Sc$_4$V$_2$Si$_5$ (1 2 1) surface [Ibam, #72] by ML-r2SCAN → work function 3.7 eV
BaZn$_2$P$_2$ [Pnma, #62], interchange of one P atom and one Zn atom, charge: 0 by ML-r2SCAN+rVV10 → energy required to interchange two atoms on nearby lattice sites 3.1 eV
BS$_2$ (boron disulfide) [P2$_1$/c, #14], arsenic on the sulfur site by ML-r2SCAN+rVV10 with HSE06 band edges (remark: further charges may be stable) → ε(1+/0) − E$_v$ 0.5 eV
Sr$_3$Li$_2$Ca$_2$BiSb$_3$ [C2/c, #15] by ML-HSE06 → optical permittivity ε$_{opt}$ 9
NiGe(BO$_3$)$_2$ [R$\bar{3}$, #148] by ML-r2SCAN+U, with HSE06's ε∞ → static dielectric constant κ 8
ScZrAl$_2$ [Pmma, #51] by ML-r2SCAN → plasma energy 3.3 eV
V$_3$Ru$_4$Ga [Pmmm, #47] by ML-r2SCAN → plasma energy 3.6 eV
Pd3Pt4Cu [C2/m] by ML-r2SCAN → plasma energy 4.7 eV
C$_4$H$_9$Cu$_2$MoNO$_9$ [C2/m, #12] by ML-r2SCAN+U+rVV10 → average electron effective mass 23 mₑ
Mg$_6$Te$_5$S (1 0 0) surface [C2/m, #12], from the bulk band edges by ML-HSE06 → ionisation energy 5.2 eV
ZnVO3 [P-1] by ML-r2SCAN → G 55 GPa
KTlZnCl$_4$ [P2$_1$/m, #11] by ML-r2SCAN+rVV10 → average electron effective mass 0.9 mₑ
Sr$_4$Al$_2$Ni$_3$Pt$_2$ [Ibam, #72] by ML-r2SCAN → predicted E$_{gap}$ 0.0 eV
CaMg$_3$Si$_2$ [C2/m, #12] by ML-HSE06 → predicted E$_{gap}$ 0.0 eV
SrGa$_4$Au (1 0 1) surface [Pmma, #51] by ML-r2SCAN → work function 3.6 eV
LaZn$_2$Ga$_3$ (10$\bar{1}$0) surface [P6/mmm, #191] by ML-RPBE → ΔE_N (RPBE) -0.3 eV